1. tetragonal SnPd₄Mg₅ in P4/mmm: ML-r2SCAN interband ε2 (1.25 eV) 23.8
2. orthorhombic ScOs₂Ga in Cmcm: ML-r2SCAN interband ε2 (1.25 eV) 29.6
3. hexagonal AlSc₄GeN₂ in P6̄m2: ML-r2SCAN interband ε2 (1.25 eV) 22.7
4. trigonal AlZnScGe₂ in P3m1: ML-r2SCAN interband ε2 (1.25 eV) 21.1